At the ML-r²SCAN on a learned potential's paths level, interstitial lanthanum (La_i) diffusion in La2Cu4ZnGe3 (space group P-4m2) (path: the easiest) shows a migration barrier of 0.8 eV.